Estimated by a model fitted to DFT

* wurtzite GaN, K atom occupying a Ga site paired with a vacant N site: surrogate HSE06 binding energy evaluated at mid-gap 2.58 eV
* diamond cubic Si, Ag at a Si site paired with substitutional Au on the Si sublattice: estimated HSE06 neutral complex dissociation energy 1.72 eV
* monoclinic HfO2 [P21/c], interstitial Hf immediately neighbouring W at a site normally held by Hf: ML-estimated HSE06 binding energy (positive if they attract) (W_Hf(-1) + Hf_i(-1) → W_Hf–Hf_i(-2)) 2.49 eV
* 4H-SiC, Cl_C-Si_i pair: ML-HSE06 binding energy (positive if they attract) (Fermi level at the valence band's top) -3.29 eV
* β-Ga2O3, Cl_O-Y_Ga complex: ML-HSE06 neutral binding energy -0.15 eV